{"formula": "Ga–Ge–Te–Se glass (17 at.% Ga, 16 at.% Ge, 35 at.% Te and 32 at.% Se)", "xc": "ML-r2SCAN", "remark": "a learned potential made the glass", "εs": 17.0}
{"formula": "Ca1 Te1 (1 0 0)", "sg": "Fm-3m", "xc": "ML-r2SCAN+rVV10", "ionization potential [eV]": 4.89}
{"formula": "Ga2AsSb (001) covered by Mo2B", "xc": "ML-r2SCAN", "interfacial energy σ [J/m²]": 1.52}
{"formula": "rutile-type IrO2 (100) deposited on rhombohedral Al2O3 (01-12)", "xc": "ML-r2SCAN+rVV10", "remark": "this method failed a lab check", "ideal work of separation (W_sep) [J/m²]": 2.13}
{"formula": "Y4N2O3", "sg": "Pnnm", "xc": "ML-r2SCAN", "conduction-band effective mass [mₑ]": 0.57}
{"formula": "tetragonal Ti4O5 (101)/orthorhombic Ca2Si (001) stack", "xc": "ML-r2SCAN+rVV10 with HSE06 band edges", "remark": "this method failed a lab check", "ΦBn [eV]": 0.54}
{"formula": "Ti6AlSb", "sg": "Pm-3", "case": "(100) surface", "xc": "ML-r2SCAN", "γ_surf [J/m²]": 1.71}
{"formula": "NbMn5Ir6", "sg": "Immm", "xc": "ML-r2SCAN", "formation energy [eV atom⁻¹]": -0.49}
{"formula": "Al1 Cu4 Fe12 Si1", "sg": "R-3", "xc": "ML-r2SCAN", "compression modulus [GPa]": 160}
{"formula": "monolayer SnO on an Au (100) electrode", "xc": "ML-r2SCAN+rVV10 with HSE06 band edges", "remark": "this method failed a lab check", "ΦBn [eV]": 1.57}
{"formula": "Al0.9375In0.0625As/In0.75Al0.1875Ga0.0625As heterostructure, strained to GaAs (001)", "xc": "ML-HSE06 + spin-orbit coupling", "remark": "this method failed a lab check", "CBO (In0.75Al0.1875Ga0.0625As relative to In0.0625Al0.9375As) [eV]": -0.48}
{"formula": "TiTe glass (atomic ratio Ti:Te = 20:80)", "xc": "ML-r2SCAN+rVV10", "remark": "a learned potential made the glass", "E_form [eV atom⁻¹]": -0.20}